Surrogate-model predictions

Pnma BaCO3(101) on I4/mmm BaO2(001) by ML-r2SCAN+rVV10 => work of separation 0.4 J/m²